Formula  Space group  Case  Theory  Remark  Result
Pt8Ni3Fe3Ga6Al4  No. 157  -  ML-r2SCAN  -  predicted bandgap 0.00 eV
In3Zn3Cs2  No. 164  -  ML-r2SCAN  -  ΔHf -0.11 eV atom⁻¹
AgSrSeF(103) surface  No. 129  from the bulk band edges  ML-r2SCAN  -  E_vac − E_VBM 4.54 eV
manganese gallate (MnGa2O4)  No. 2  -  ML-PBEsol+U  without LO-TO splitting  top zone-centre optical mode 705 1/cm
Ca2Y2Mg13Cu4Ni  Fmmm  (011) surface  an ML model of the study of adsorption in HSE06+D4 (starting from r2SCAN's structures)  -  H* adsorption energy ΔE_ads (hybrid DFT, HSE06+D4) -0.76 eV
PtW(110) surface  No. 123  -  ML-r2SCAN  -  workfunction 4.92 eV
CaGeO3/PbHfO3 heterojunction (substrate: SrSnO3(001))  -  -  an ML model of a dielectric-dependent hybrid + SOC  this method failed a lab check  band offset VBM(CaGeO3) − VBM(PbHfO3) -0.93 eV
CaFr2I2Cl2(100) surface  No. 9  -  an ML model of the study of adsorption in HSE06+D4 (starting from r2SCAN's structures)  -  S* adsorption energy ΔE_ads (hybrid DFT, HSE06+D4) 0.59 eV
Ga2AsSb(001)/Zr2Ni interface  -  -  ML-r2SCAN with HSE06 band edges  this method failed a lab check  φBn 0.04 eV
Ni(001)–AlF3(11−20) interface  -  -  ML-r2SCAN+rVV10 with HSE06 band edges  -  φBn 2.18 eV
bilayer MoNCl  -  -  ML-r2SCAN+rVV10  this method failed a lab check  W_sep 0.287 J m⁻²
calcium metasilicate (CaSiO3)  No. 19  v(Ca) center, defect formation energy minimized over growth conditions  ML-r2SCAN with HSE06 band edges  further charges may be stable  formation energy (EF = Eg/2) 1.20 eV
amorphous silicon barium aluminum oxynitride (Si0.67Ba0.18Al0.15O1.357N0.259)  -  -  ML-r2SCAN+rVV10  a learned potential made the glass  E-modulus 77 GPa
Ga0.6875In0.3125Sb/Al0.625Ga0.375As0.3125Sb0.6875 heterojunction (substrate: AlAs0.4375P0.5625(001))  -  -  ML-HSE06 + SOC  this method failed a lab check  band offset VBM(In0.3125Ga0.6875Sb) − VBM(Al0.625Ga0.375As0.3125Sb0.6875) 0.69 eV
Y19Ir2Pd6Au3  Immm  -  ML-r2SCAN  -  bulk modulus 72 GPa
Zn3MgK24F32  No. 139  -  ML-DD-RSH-CAM  -  predicted bandgap 10.42 eV